monoclinic SiSnGeTe4 [C2/m] by ML-r2SCAN+rVV10 => electronic density of states N(E_F) with SO coupling 0.347 per eV per atom